Estimates for ideal, clean interfaces

ML-r2SCAN+rVV10 predicts that NbSi₂(11−21) covered by Os(0001) (remark: this method has passed no lab check, and failed one on pairs that react) has a work of separation of 5.02 J/m^2. ML-r2SCAN+rVV10 gives A15 Nb₃Te(111) on fcc Pd(111) a work of separation of 4.34 J/m^2. ML-r2SCAN+rVV10 predicts that cubic BeSe(100) on rhombohedral PrAlO₃(11-20) has a work of separation of 1.57 J/m^2. ML-r2SCAN+rVV10 gives trigonal Zr₅Te₆(11-20) on cubic ZnSe(110) (remark: this method failed a lab check: work of separation) a work of separation of 0.74 J/m^2. ML-r2SCAN+rVV10 predicts that cubic Nb₃Sn(110) on fcc Cu(110) has a work of separation of 3.75 J/m^2. ML-r2SCAN+rVV10 predicts that Fd-3m ZnAl2O4(100) on Pnma CsPbBr3(010) has a work of separation of 1.2 J/m^2. ML-r2SCAN+rVV10 gives cubic PtP₂(110) on cubic RbAu(110) a work of separation of 1.12 J/m^2. ML-r2SCAN+rVV10 predicts that cubic ScS(100) on pyrochlore Bi₂Ir₂O₇(111) has a work of separation of 3.12 J/m^2. ML-r2SCAN+rVV10 predicts that P4/mmm NbRu(101) on P63/mmc NbSe2(0001) has a work of separation of 2.53 J/m^2. ML-r2SCAN+rVV10 gives fcc Pb(111) on rhombohedral NaScO₂(0001) (remark: this method failed a lab check: work of separation) a work of separation of 0.51 J/m^2. ML-r2SCAN+rVV10 gives C2/m Nb2Se(001) on R-3m MgAl2Se4(0001) (remark: this method failed a lab check: work of separation) a work of separation of 0.36 J/m^2. ML-r2SCAN+rVV10 gives trigonal SrMg₂As₂(10-11) on rhombohedral Ba₂NF(0001) a work of separation of 0.82 J/m^2.